| Compound | Symmetry | System | Functional | Remark | Transition level above valence band (0/-1) [eV] |
|---|---|---|---|---|---|
| GaTe | P6$_{3}$/mmc | As dopant on a Te site | ML-HSE06 | further charges may be stable | 0.0 |
| InBO$_{3}$ | R$\bar{3}$c | W dopant on an O site | ML-r2SCAN with HSE06 band edges | further charges may be stable | 4.0 |
| Rh2O3(II)-type Al$_{2}$O$_{3}$ | - | Mg dopant on an Al site | ML-HSE06 | further charges may be stable | 0.9 |
| ZnSiAsP | Cc | Mg dopant on a Zn site | ML-r2SCAN with HSE06 band edges | further charges may be stable | 2.1 |
| MgInGaO$_{4}$ | Imma | In vacancy | ML-HSE06 | further charges may be stable | 1.7 |
| ordered Ga$_{0.25}$In$_{0.75}$N | Cm | antisite N on the Ga sublattice | ML-r2SCAN with HSE06 band edges | further charges may be stable | 1.4 |
| AlICl$_{6}$ | P2$_{1}$ | S dopant on a Cl site | ML-r2SCAN+rVV10 with HSE06 band edges | further charges may be stable | 1.8 |
| AlVO$_{4}$ | I$\bar{4}$ | F dopant on an O site | ML-r2SCAN with HSE06 band edges | further charges may be stable | 5.1 |
| Li$_{4}$HfO$_{4}$ | P$\bar{1}$ | O interstitial | ML-HSE06 | further charges may be stable | 2.6 |
| Al2Te3 | P61 | Mg on Al's site | ML-HSE06 | further charges may be stable | 0.3 |
| ZnGa2Te4 | I-4 | Mn on Zn's site | ML-HSE06 | further charges may be stable | 1.7 |
| HgGa4P4Se | R3m | Ge on P's site | ML-DD-RSH-CAM | further charges may be stable | 0.2 |
| BeP2 | P21/c | P vacancy | ML-r2SCAN+rVV10 with HSE06 band edges | further charges may be stable | 1.3 |
| CaTi$_{2}$O$_{5}$ | Pbam | H at an interstitial site | ML-DD-RSH-CAM | further charges may be stable | 5.0 |
| Al$_{3}$Mo$_{4}$O$_{16}$F | P$\bar{1}$ | antisite F on the O sublattice | ML-HSE06 | further charges may be stable | 5.2 |
| CaO$_{2}$ | C2/c | Br dopant on an O site | ML-DD-RSH-CAM | further charges may be stable | 3.7 |
| ScZr$_{2}$N$_{3}$I$_{2}$ | Immm | Sc vacancy | ML-HSE06 | further charges may be stable | 0.6 |
| HoCrO$_{4}$ | P2$_{1}$/c | As dopant on a Cr site | ML-HSE06 | further charges may be stable; 4f levels left out | 1.3 |
| AlN | P6$_{3}$mc | Cr dopant on an Al site | ML-DD-RSH-CAM | further charges may be stable | 4.0 |
| LaCuTeS | P2$_{1}$/c | Mg dopant on a La site | ML-HSE06 | further charges may be stable | 0.0 |
| CdInPS | R3m | Li dopant on a Cd site | ML-DD-RSH-CAM | further charges may be stable | 0.2 |
| Mg$_{8}$Si$_{4}$Sn$_{3}$GeN$_{16}$ | P2/c | Sn vacancy | ML-r2SCAN with HSE06 band edges | further charges may be stable | 1.9 |
| CsKSiSe$_{2}$S | C2/m | Si vacancy | ML-r2SCAN with HSE06 band edges | further charges may be stable | 2.0 |
| K$_{3}$NaTh$_{2}$O$_{6}$ | C2/c | Mn dopant on a K site | ML-HSE06 | further charges may be stable | 4.8 |
| Ag2Cr3SbS8 | R-3m | W on Sb's site | ML-r2SCAN with HSE06 band edges | further charges may be stable | 1.1 |
| KNd2CuS4 | Cmcm | Cu vacancy | ML-DD-RSH-CAM | further charges may be stable; 4f levels left out | 0.3 |
| ZrO2 | P21/c | Al on Zr's site | ML-PBE0 | further charges may be stable | 1.3 |
| CoSiC$_{7}$O$_{7}$ | C2 | C vacancy | ML-r2SCAN with HSE06 band edges | further charges may be stable | 2.3 |
| SrSc2(SeO3)4 | P-1 | C on O's site | ML-HSE06 | further charges may be stable | 3.5 |
| Ba$_{2}$ZnAs$_{2}$ | Cmc2$_{1}$ | As vacancy | ML-r2SCAN+rVV10 with HSE06 band edges | further charges may be stable | 1.0 |
| YZn$_{3}$As$_{3}$ | P4$_{1}$ | As interstitial | ML-r2SCAN+rVV10 with HSE06 band edges | further charges may be stable | 0.4 |
| MgMoTeO$_{6}$ | P2$_{1}$2$_{1}$2 | N dopant on a Te site | ML-r2SCAN+rVV10 with HSE06 band edges | further charges may be stable | 1.8 |